ML-r2SCAN+rVV10 with HSE06 band edges predicts that Al on Zn's site in MgCd2ZnSe4 (space group I-4) (in the growth that favours it most) (remark: further charges may be stable) has a defect formation energy E^f for a mid-gap Fermi level of -0.57 eV.

ML-r2SCAN with HSE06 band edges predicts that a Mn antisite on the Ag site in Mn₃V₃Ag₃Bi₂O₁₅ (space group P1, No. 1) (remark: further charges may be stable) has an E(1+/0) - E_VBM of 2.29 eV.

ML-HSE predicts that C₇H₈CuAs₄S₂ (space group P1̄, No. 2) has a predicted Eg of 2.21 eV.

ML-r²SCAN predicts that a neutral Cr vacancy in Cr₇N (space group C2/m, No. 12) (Cr-rich) has a ΔEf of 1.53 eV.